## tetragonal Ba$_{4}$SbPO in I4mm
ML-r²SCAN+rVV10 and r²SCAN results
hydrostatic charge coefficient d$_{h}$ (absolute value): 1.81 pC/N